Within ML-r2SCAN shifted to the HSE06 gap, LiMoS₂ [No. 194] is found to have a static electronic birefringence of 0.6.
Within ML-r2SCAN shifted to the HSE06 gap with spin–orbit coupling, ZnGa₂GeP₄ [No. 82] is found to have a static electronic birefringence of 0.011.
NaFeMoO₄Cl [No. 11] was studied in ML-r2SCAN+U shifted to the HSE06 gap, where its static electronic birefringence equals 0.07.
BiSbTe3 [Pnma] was studied in ML-r2SCAN shifted to the HSE06 gap, where its static electronic birefringence equals 0.5.
Within ML-r2SCAN shifted to the HSE06 gap, CaRhO2(VO3) [Pmn21] is found to have a static electronic birefringence of 0.23.
Sr3Sb(NO4)4 [Cc] was studied in ML-r2SCAN+U shifted to the HSE06 gap, where its static electronic birefringence equals 0.17.
Cs₅TbO₄ [No. 59] was studied in ML-r2SCAN+rVV10 shifted to the HSE06 gap, where its static electronic birefringence equals 0.023.
Within ML-r2SCAN+rVV10 shifted to the HSE06 gap, LiCuBr₂ [No. 63] is found to have a static electronic birefringence of 0.04.
RbNa4ZrTlBr10 [P2/m] was studied in ML-r2SCAN+rVV10 shifted to the HSE06 gap, where its static electronic birefringence equals 0.03.
Within ML-r2SCAN+rVV10 shifted to the HSE06 gap, ordered BaSe₀.₂S₀.₈ [No. 71] is found to have a static electronic birefringence of 0.0012.
ordered MgBr₁.₅Cl₀.₅ [No. 12] was studied in ML-r2SCAN+rVV10 shifted to the HSE06 gap, where its static electronic birefringence equals 0.021.
Within ML-r2SCAN+U shifted to the HSE06 gap, GeMn2Al2(PO4)4 [P1] is found to have a static electronic birefringence of 0.015.